Calculated results with some random noise added

Calculations on a single Mo atom replacing In directly beside F occupying one O site in bixbyite In2O3 with approximate HSE06 yield a ε(+4/+3) − E_V of 1.38 eV. With approximate HSE06, we obtain for the first-neighbour pair formed by a vacancy left by a missing O atom and Hf occupying one Al site in theta-Al2O3 (remark: at or just beyond a band edge in HSE06) a location of ε(-1/-3) above the valence band edge of 6.58 eV. Calculations on a vacancy of Ga next to a vacancy of N in wurtzite GaN with approximate HSE06 yield a transition level above valence band (0/-1) of 1.41 eV. With approximate HSE06, we obtain for the Na_Cd substitutional defect in the first coordination shell of P occupying one Te site in zinc-blende CdTe (remark: the host may rearrange around Na_Cd–P_Te(0); a lower state of Na_Cd–P_Te(0) may be missing) a 0/-1 level relative to the VBM of 0.45 eV. Calculations on N at a site normally held by O and Ge on the Ga sublattice side by side in β-Ga2O3 with approximate HSE06 yield a thermodynamic +1/0 level above the valence band of 2.04 eV. With approximate HSE06, we obtain for the C_O-S_O complex in m-HfO2 (remark: a level of C_O–S_O may be missing) a ε(0/-2) referenced to the valence band edge of 3.5 eV. With approximate HSE06, we obtain for chlorine replacing a carbon atom beside arsenic at a silicon site in 4H-SiC a transition level above valence band (+2/+1) of 2.2 eV. With approximate HSE06, we obtain for C on Si's site next to P on Si's site in β-Si3N4 [P63/m] a position of the +1/0 level above the VBM of 3.11 eV. With approximate HSE06, we obtain for the Al_B substitutional defect next to C occupying one B site in bulk hexagonal BN a (+1/0) level measured from the valence band maximum of 3.79 eV. With approximate HSE06, we obtain for the Al_Si-C_i complex in diamond cubic Si [Fd-3m] (remark: Al_Si–C_i can rearrange into a lower defect) a ε(0/-1) above the valence band maximum of 0.5 eV. Calculations on a vacant gallium site in zinc-blende GaP with approximate HSE06 (remark: v_Ga can rearrange into a lower defect) yield a 0/-1 thermodynamic level (from VBM) of 1.03 eV. Calculations on Y in place of one Hf atom paired with a H interstitial in HfSiO4 [I41/amd] with approximate HSE06 yield a ε(+1/0) above the valence band maximum of -0.02 eV. Calculations on the Hf_Y-H_i complex in bixbyite Y2O3 with approximate HSE06 yield a (0/-1) level measured from the valence band maximum of 5 eV. Calculations on the nearest-neighbour pair of a single As atom replacing B and Si at a site normally held by B in zinc-blende BAs with approximate HSE06 yield a location of ε(+1/0) above the valence band edge of 1.7 eV. With approximate HSE06, we obtain for Mg on Si's site next to interstitial F in α-quartz SiO2 (remark: Mg_Si–F_i(+2) can rearrange into a lower defect; the host may rearrange around Mg_Si–F_i(+2); Mg_Si–F_i(+1) can rearrange into a lower defect; the host may rearrange around Mg_Si–F_i(+1); Mg_Si–F_i can rearrange into a lower defect) a transition level for +2/+1 relative to the VBM of 0.6 eV. With approximate HSE06, we obtain for a vacancy left by a missing La atom directly beside the F_O substitutional defect in hexagonal La2O3 [P-3m1] (remark: F_O–v_La can rearrange into a lower defect) a -2/-3 ionization level above the VBM of 5.05 eV. Calculations on P occupying one Si site immediately neighbouring the Si monovacancy in SiGe, ordered as zinc blende (the real alloy is random) with approximate HSE06 (remark: P_Si–v_Si(+1) can rearrange into a lower defect; P_Si–v_Si can rearrange into a lower defect) yield a transition level above valence band (+1/0) of -0.14 eV. Calculations on a complex of substitutional magnesium on the titanium sublattice and an yttrium atom occupying a titanium site in anatase TiO2 [I41/amd] with approximate HSE06 (remark: the host may rearrange around Mg_Ti–Y_Ti(0)) yield a 0/-1 thermodynamic level (from VBM) of 1.5 eV. With approximate HSE06, we obtain for carbon on the oxygen site beside an Al_Zr substitution in HfZrO4 [Pc] (an ordered alloy) (remark: the host may rearrange around Al_Zr–C_O(+5); Al_Zr–C_O(+5) may not be converged) an energy of the +5/+3 transition above the valence band top of 2.31 eV. Calculations on a complex of substitutional fluorine on the oxygen sublattice and nitrogen in place of one oxygen atom in wurtzite ZnO with approximate HSE06 (remark: F_O–N_O(+5) has rearranged away from the named sites; F_O–N_O(+5) may not be converged) yield a thermodynamic charge transition level (+5/+1) from the valence band of 0 eV.